Surrogate-model predictions

I4/mcm Fe2B(001) on R-3m RbNdSe2(0001) by ML-estimated r2SCAN+rVV10 (remark: this method failed a lab check: work of separation) -> work of separation 0.4 J/m²